Estimated by a model fitted to DFT

4H-carborundum, F–vacancy defect pair (F_i–V_C); ML-HSE06; Eb for V_C^{0} + F_i^{1-} ⇌ (V_C-F_i)^{1-} (> 0 is attractive) 1.97 eV
alpha-gallium mononitride, F–C defect pair (F_i–C_i); ML-HSE06; Eb for C_i^{0} + F_i^{1-} ⇌ (C_i-F_i)^{1-} (> 0 is attractive) 0.94 eV